These calculated values have been blurred a little, so none is exact.

If you need the energy to move the dopant from the germanium interior to the Si0.5Ge0.5 interior for substitutional Sn on Ge or Si sites at the Si0.5Ge0.5/Ge(001) interface (incorporated dose: 1.55x10^14 at/cm2) (remark: the alloy is an ordered stand-in), approximate DFT (r2SCAN) gives -0.1 eV.
The entry for interstitial B in the amorphous film of an a-Ti0.50(Si,Ge)0.50/Si0.5Ge0.5 contact (site 3, 3 Ti, 4 Ge and 1 Si neighbors, sample 16) records the approximate r2SCAN (Ansatz, unrelaxed) change in n-type Schottky barrier height as -0.15 eV.
Density functional theory with approximate PBE0 puts the (0/+) CTL above the VBM for a substitutional Zr impurity at the Al site paired with a substitutional Cl impurity at the O site in α-alumina (#167) at about 6.7 eV.
In this work, the impurity-vacancy binding energy (positive for attraction) for vacancy-mediated Ni diffusion on the Ti sublattice in hcp titanium (#194) at the approximate DFT (r2SCAN) level is about 0.1 eV.
This section concerns Sc_Ga or Sc_In at the In0.5Ga0.5As/InP(001) interface (incorporated dose: 1.43x10^14 at/cm2), whose segregation energy from bulk In0.5Ga0.5As in approximate DFT (r2SCAN) is -0.17 eV.
Q: What is the approximate r2SCAN+rVV10 with HSE06 band edges ΔEv (MoTe2 relative to Al2TiO5) for P63/mmc MoTe2(0001) on Cmcm Al2TiO5(010)? A: about 3.20 eV.
The entry for a Ga-on-Zn antisite defect paired with a Ga-on-Zn antisite defect in IGZO (#10, ordered arrangement of the alloy atoms) records the approximate hybrid DFT (HSE06) E_bind (neutral pair from neutral constituents, energy released on pairing) as -1.12 eV.
In the approximate hybrid DFT (HSE06) description of As vacancy in zinc-blende AlAs (F-43m), the (+/3+) CTL above the VBM is 0.9 eV.
Going by approximate hybrid DFT (HSE06), the metastable (+/2+) CTL above the VBM for an interstitial Li atom paired with a substitutional S impurity at the O site in β-gallium oxide (#12) should be about 0.54 eV.
In approximate hybrid DFT (HSE06), the migration barrier for 3D diffusion associated with vacancy-mediated Fe diffusion on the B sublattice in zincblende boron arsenide (#216, q=-3, unpaired electrons: 1) (remark: If the spin changes on the way, to 3 unpaired electrons, the barrier in r2SCAN could be as low as 2.51 eV; In HSE06 the form with 3 unpaired electrons is 0.38 eV lower, and its own barrier is 2.86 eV; In r2SCAN, in the smaller cell, this record's own spin lies at only 2.30 eV at the highest saddle of the path with 3 unpaired electrons) is 2.8 eV.
Here the (2+/3+) CTL above the VBM for C on O's site next to Zr on Si's site in alpha-quartz SiO2 (P3221) (remark: C_O–Zr_Si(+3) has rearranged away from the named sites; C_O–Zr_Si(+3) may not be converged; C_O–Zr_Si(+2) may not be converged) is given by approximate DFT (r2SCAN) as 0.61 eV.
In this work, the rigid work of separation for SnSe monolayer supported on W(110) (remark: the sheet didn't stay whole) at the approximate r2SCAN+rVV10 level is about 3.6 J/m².
Question: For a substitutional Ti impurity at the Mo site paired with a substitutional F impurity at the S site in 2H-molybdenum disulfide (#194), what is the E_bind (neutral pair from neutral constituents, energy released on pairing) in approximate hybrid DFT (HSE06)? Answer: about 1.59 eV.
Based on approximate hybrid DFT (HSE06), the E_bind (neutral pair from neutral constituents, energy released on pairing) for In on a lattice site paired with Al on a lattice site in diamond-cubic germanium is estimated at 0.65 eV.
At the approximate hybrid DFT (HSE06) level, the metastable (-/0) CTL below the CBM for a substitutional S impurity at the N site paired with a substitutional B impurity at the Al site in wurtzite aluminum nitride is about 0.35 eV.
For a substitutional Mn impurity at the Ga site paired with a substitutional Cd impurity at the Ga site in wurtzite gallium nitride (#186), the E_bind (Cd_Ga′ + Mn_Ga× ⇌ (Cd_Ga–Mn_Ga)′, energy released on pairing) at the approximate DFT (r2SCAN) level of theory is 0.47 eV.
Based on approximate hybrid DFT (HSE06), the E_bind (neutral pair from neutral constituents, energy released on pairing) for a substitutional Y impurity at the Hf site paired with a substitutional Ta impurity at the Hf site in hafnium oxide (#29) is estimated at 4.7 eV.
We report the approximate HSE06+SOC ΔEv (AlAs0.75Sb0.25 relative to In0.625Ga0.375As) for the interface of AlAs1−xSbx (x = 0.25) with InxGa1−xAs (x = 0.625), pseudomorphic on In0.625Ga0.375As(001) as 0.1 eV.
